Surrogate-model predictions for materials that may not exist (not simulated directly):

trigonal Mg$_7$SrBa$_4$P$_8$ (01$\bar{1}$2) surface (P$\bar{3}$m1), from the bulk band edges; ML-HSE06; ionization potential: 3.9 eV
trigonal PuSc$_3$Se$_2$ (01$\bar{1}$2) surface (P$\bar{3}$m1); ML-r2SCAN; electron work function: 3.1 eV
amorphous Al23P20In8Se49; ML-r2SCAN+rVV10 (remark: a learned potential made the glass); density (d): 3.9 g/cc
monoclinic Co$_4$FrO$_8$ (C2/m); ML-r2SCAN+U; electron effective mass m*: 12 mₑ
Ba3CuZn2 (C2/c), (130) surface; ML-r2SCAN; E$_{surf}$: 0.4 J m⁻²
crystalline Cu on top of a-ZrO$_2$, with 4.5 O/nm² at the interface; ML-r2SCAN (remark: a learned potential made the glass; this method failed a lab check); effective gate work function φ$_m$,eff: 5.4 eV
amorphous Hf48Ti41Y7Si4 oxide; ML-r2SCAN+rVV10 (remark: a learned potential made the glass); ΔE$_f$: -3.5 eV atom⁻¹
triclinic Sb$_2$S$_6$O$_{21}$ (P$\bar{1}$), $\mathrm{Te_{Sb}}$ defect; ML-r2SCAN+rVV10 with HSE06 band edges (remark: further charges may be stable); (+1/0) donor level above the valence band: 3.2 eV
orthorhombic MoLiSbO$_6$ (Pna2$_1$), $\mathrm{Sb_{Mo}}$ defect; ML-DD-RSH-CAM (remark: further charges may be stable); (+1/0) donor level above the valence band: 1.7 eV
triclinic Sn$_5$Pd$_{10}$P$_3$ (P$\bar{1}$); ML-r2SCAN; predicted energy band gap: 0.0 eV
In3AlSb4 (P-43m), Mg on In's site; ML-r2SCAN+rVV10 with HSE06 band edges (remark: further charges may be stable); (0/−1) acceptor level above the valence band: 0.0 eV
tetragonal GaFe$_4$Y$_3$O$_{12}$ (1 1 0) surface (I$\bar{4}$2d), from the bulk band edges; ML-r2SCAN+U; ionization potential: 5.8 eV